Please note that all values here are machine-learned estimates of the indicated method's results, not actual calculations or measurements. Some random noise has been added.

At the ML-estimated HSE level, the complex binding energy for neutral defects (positive if bound) for a Zn_i-H_Ge pair in diamond-cubic Ge (Fd-3m, no. 227) is about 3.36 eV.
The ML-estimated HSE data give the interstitial trapping energy (energy before capture minus energy after, neutral charge states throughout) for the defect in diamond-cubic Ge made by adding interstitial chlorine to a vacancy whose nearest neighbours include one As as about 2.2 eV.
System: a vacant site bordered by one Si and two Zn in substitutional positions in diamond-cubic Ge (Fd-3m) (remark: all defects neutral); functional: ML-estimated HSE; total binding energy: 1.8 eV.
Question: For Mg at a substitutional site neighboring interstitial Ti (Mg_Ge–Tiᵢ) in germanium, what is the E_bind (positive means attraction) for neutral pair from neutral constituents in ML-estimated HSE? Answer: about 2.0 eV.
The predicted binding energy (positive if they attract) (between neutral defects) for the cadmium–zirconium complex (Cd_Si–Zrᵢ) in silicon, using ML-estimated HSE, is about 1.7 eV.
If you need the E_bind for neutral pair from neutral constituents (positive = bound) for C on Si's site next to interstitial Ru in diamond cubic Si (Fd-3m), ML-estimated HSE gives 0.3 eV.
For the pairing energy (energy cost of separating the pair) for neutral pair from neutral constituents of a sodium–cobalt defect pair (Naᵢ–Coᵢ) in diamond-cubic germanium (Fd3̄m), ML-estimated HSE yields 1.0 eV.
